Estimated by a model fitted to DFT

a film of Mo₅Ge₃(100) on V₂AlC(0001) was studied in estimated r2SCAN+rVV10, where its ideal work of separation equals 3.63 J m⁻².
a film of NbIr₃(100) on Sc₅Si₃(10-10) was studied in estimated r2SCAN+rVV10, where its ideal work of separation equals 5.21 J m⁻².
a film of Hf₃AlN(010) on HgCdTe₂(100) [zincblende (110)] was studied in estimated r2SCAN+rVV10 (remark: this method failed a lab check: work of separation), where its ideal work of separation equals 2.49 J m⁻².
a film of TmAu(100) on TiB(101) was studied in estimated r2SCAN+rVV10, where its ideal work of separation equals 3.57 J m⁻².
R-3c Zr3O(0001) on P-3m1 SnSe2(0001) was studied in estimated r2SCAN+rVV10 (remark: this method failed a lab check: work of separation), where its ideal work of separation equals 3.76 J m⁻².
Within estimated r2SCAN+rVV10, a film of IrGe(011) on TiW(100) [bcc (100)] is found to have an ideal work of separation of 4.1 J m⁻².
a film of Pt₂Si₃(0001) on Tl(10-10) was studied in estimated r2SCAN+rVV10, where its ideal work of separation equals 1.41 J m⁻².
Within estimated r2SCAN+rVV10, a film of LaZn₅(10-10) on BeTe(100) (remark: this method failed a lab check: work of separation) is found to have an ideal work of separation of 1.75 J m⁻².
Within estimated r2SCAN+rVV10, P-3m1 TiSe2(0001) on C2/c CaAl4O7(100) (remark: this method failed a lab check: work of separation) is found to have an ideal work of separation of 0.33 J m⁻².
a film of Ca₂Ga₂O₅(010) on cubic CsPbBr₃(110) was studied in estimated r2SCAN+rVV10, where its ideal work of separation equals 0.77 J m⁻².
I4/mcm W5Si3(100) on I41/amd ScVO4(110) was studied in estimated r2SCAN+rVV10 (remark: this method failed a lab check: work of separation), where its ideal work of separation equals 1.36 J m⁻².
Within estimated r2SCAN+rVV10, a film of GdSb(100) on LaGa₂(0001) is found to have an ideal work of separation of 1.86 J m⁻².
the In(101)/NbSi₂(11−21) interface was studied in estimated r2SCAN+rVV10 (remark: this method has passed no lab check, and failed one on pairs that react), where its ideal work of separation equals 1.88 J m⁻².
Within estimated r2SCAN+rVV10, a film of PdHg(110) on Sr₂SnS₄(100) (remark: this method failed a lab check: work of separation) is found to have an ideal work of separation of 0.56 J m⁻².
Within estimated r2SCAN+rVV10, the Pt(111)/TaN-terminated Ta₂N(−12−11) interface (remark: this method has passed no lab check, and failed one on pairs that react) is found to have an ideal work of separation of 5.02 J m⁻².
Within estimated r2SCAN+rVV10, a film of Pd₂Ge(11-21) on hexagonal MoS₂(0001) (remark: this method failed a lab check: work of separation) is found to have an ideal work of separation of 0.65 J m⁻².
Within estimated r2SCAN+rVV10, a film of GaAs(100) on CaZrO₃(010) is found to have an ideal work of separation of 1.33 J m⁻².
Within estimated r2SCAN+rVV10, I4mm BaSrTi2O6(110) [perovskite (100)] on P-43m Cu3NbS4(100) is found to have an ideal work of separation of 1.03 J m⁻².
Cm AlGa3N4(010) [wurtzite (11-20)] on P63/mmc AgCoO2(0001) was studied in estimated r2SCAN+rVV10, where its ideal work of separation equals 2.03 J m⁻².
Within estimated r2SCAN+rVV10, a film of YB₄(001) on Cr₂AlC(0001) is found to have an ideal work of separation of 4.25 J m⁻².
a film of TaIrTe₄(001) on NbAs₂(001) was studied in estimated r2SCAN+rVV10, where its ideal work of separation equals 1.16 J m⁻².
Within estimated r2SCAN+rVV10, a film of IrGe(011) on Sr(10-10) is found to have an ideal work of separation of 2.46 J m⁻².
a film of HfO₂(011) (Pbca) on RbO(011) was studied in estimated r2SCAN+rVV10, where its ideal work of separation equals 1.3 J m⁻².
a film of TaNi₃(001) on Si₂N₂O(100) was studied in estimated r2SCAN+rVV10 (remark: this method failed a lab check: work of separation), where its ideal work of separation equals 2.85 J m⁻².